formula & symmetry & functional & widest phonon gap [cm-1] \\
\hline
rhombohedral As$_2$Ge$_2$Na & R$\bar{3}$m & ML-r2SCAN+rVV10 & 15 \\